* orthorhombic silver chromate: ML-r²SCAN εs 11.7
* Y24Cu7CrO48 in P-1: ML-r2SCAN+U εs 17.4